Surrogate-model predictions

formula & symmetry & system & functional & remark & result \\
\hline
alpha-SnO & P4/nmm & Mg on Sn's site next to interstitial H & estimated HSE & - & binding energy of the complex for neutral pair from neutral constituents (positive = bound) 0.58 eV \\
fluorite calcium fluoride & - & complex of carbon in an interstitial position and niobium incorporated on the calcium sublattice & surrogate HSE & shallow levels aren't counted & trap level E$_t$ − E$_v$ (2+/+) 4.17 eV \\
2H-tungsten diselenide & No. 194 & complex of a missing tungsten atom and potassium incorporated on the tungsten sublattice & surrogate HSE & - & binding energy of the complex for neutral pair from neutral constituents (positive = bound) 3.13 eV \\
monoclinic zirconia & - & complex of a missing zirconium atom and lithium incorporated on the zirconium sublattice & estimated HSE & shallow levels aren't counted & trap level E$_t$ − E$_v$ (0/-) 1.03 eV \\
monoclinic ordered Hf$_{0.5}$Zr$_{0.5}$O$_2$ & No. 7 & complex of scandium incorporated on the zirconium sublattice and indium incorporated on the zirconium sublattice, long-range-ordered alloy & estimated HSE & - & binding energy of the complex for $\mathrm{In_{Zr}}$′ + $\mathrm{Sc_{Zr}}$′ ⇌ ($\mathrm{In_{Zr}}$–$\mathrm{Sc_{Zr}}$)′′ (positive = bound) -0.13 eV \\
alpha-alumina & No. 167 & complex of iron incorporated on the aluminum sublattice and fluorine incorporated on the oxygen sublattice & estimated HSE & - & binding energy of the complex for $\mathrm{F_{O}}^{•}$ + $\mathrm{Fe_{Al}}^{•}$ ⇌ ($\mathrm{F_{O}}$–$\mathrm{Fe_{Al}}$)$^{••}$ (positive = bound) -0.34 eV \\
diamond-cubic carbon & - & vacancy-mediated zirconium diffusion on the carbon sublattice, q = -2 & ML-estimated HSE & - & migration barrier 9.27 eV \\
indium phosphide & - & gold hopping between interstitial positions, q = +1 & surrogate HSE & - & migration barrier 0.64 eV \\
monoclinic IGZO & No. 10 & complex of magnesium incorporated on the zinc sublattice and barium incorporated on the zinc sublattice, long-range-ordered alloy & ML-predicted HSE & - & binding energy of the complex for $\mathrm{Ba_{Zn}}^{×}$ + $\mathrm{Mg_{Zn}}^{×}$ ⇌ ($\mathrm{Ba_{Zn}}$–$\mathrm{Mg_{Zn}}$)$^{×}$ (positive = bound) 0.08 eV \\
2H-MoS2 & P63/mmc & Fe on Mo's site next to P on S's site & ML-estimated HSE & shallow levels aren't counted & trap depth E$_c$ − E$_t$ (0/-) 1.27 eV \\
rutile titanium dioxide & No. 136 & complex of hydrogen in an interstitial position and tin incorporated on the titanium sublattice & surrogate HSE & shallow levels aren't counted & trap level E$_t$ − E$_v$ (+/0) 3.18 eV \\
zinc selenide & - & complex of a missing selenium atom and hafnium incorporated on the zinc sublattice & surrogate HSE & - & binding energy of the complex for neutral pair from neutral constituents (positive = bound) 1.66 eV \\
rutile tin dioxide & - & complex of magnesium incorporated on the tin sublattice and aluminum incorporated on the tin sublattice & ML-estimated HSE & shallow levels aren't counted & trap level E$_t$ − E$_v$ (+/0) 0.41 eV \\
beta-gallium oxide & No. 12 & gallium divacancy & ML-HSE & - & binding energy of the complex for $\mathrm{v_{Ga}}$′′ + $\mathrm{v_{Ga}}$′ ⇌ ($\mathrm{v_{Ga}}$–$\mathrm{v_{Ga}}$)′′′ (positive = bound) 0.19 eV \\
wurtzite beryllium oxide & - & sulfur hopping between interstitial positions, q = -2 & estimated HSE & - & migration barrier 1.24 eV \\
wurtzite AlN & P63mc & Mn on Al's site next to O on N's site & estimated HSE & shallow levels aren't counted & trap level E$_t$ − E$_v$ (-/2-) 5.53 eV \\
rocksalt tantalum carbide & - & vacancy-mediated barium diffusion on the carbon sublattice & estimated r²SCAN & - & migration barrier 4.25 eV \\
antiferrodistortive strontium titanate & - & complex of a missing strontium atom and calcium incorporated on the titanium sublattice & estimated HSE & - & binding energy of the complex for $\mathrm{Ca_{Ti}}^{×}$ + $\mathrm{v_{Sr}}^{×}$ ⇌ ($\mathrm{Ca_{Ti}}$–$\mathrm{v_{Sr}}$)$^{×}$ (positive = bound) 1.09 eV \\
alpha-quartz SiO2 & P3221 & vacancy of O next to interstitial C & ML-predicted HSE & shallow levels aren't counted & trap level E$_t$ − E$_v$ (3+/2+) 0.09 eV \\
LaAlO3 & R-3c & vanadium migration by the interstitial mechanism, rhombohedral, charge +2 & estimated HSE & - & migration barrier 2.1 eV \\
tetragonal hafnium silicate & No. 141 & complex of the silicon self-interstitial and tungsten incorporated on the hafnium sublattice & surrogate HSE & - & binding energy of the complex for $\mathrm{W_{Hf}}^{×}$ + $\mathrm{Si_{i}}^{••••}$ ⇌ ($\mathrm{W_{Hf}}$–$\mathrm{Si_{i}}$)$^{••••}$ (positive = bound) 1.25 eV \\
α-quartz germanium dioxide & No. 152 & complex of a missing oxygen atom and titanium incorporated on the germanium sublattice & ML-predicted HSE & - & binding energy of the complex for $\mathrm{Ti_{Ge}}^{×}$ + $\mathrm{v_{O}}^{×}$ ⇌ ($\mathrm{Ti_{Ge}}$–$\mathrm{v_{O}}$)$^{×}$ (positive = bound) -0.41 eV \\
gallium arsenide & - & complex of magnesium incorporated on the gallium sublattice and lithium incorporated on the gallium sublattice & surrogate HSE & shallow levels aren't counted & trap level E$_t$ − E$_v$ (0/-) 0.1 eV \\
3C-silicon carbide & No. 216 & complex of lutetium incorporated on the silicon sublattice and fluorine incorporated on the carbon sublattice & surrogate HSE & shallow levels aren't counted & trap level E$_t$ − E$_v$ (+/0) 1.45 eV \\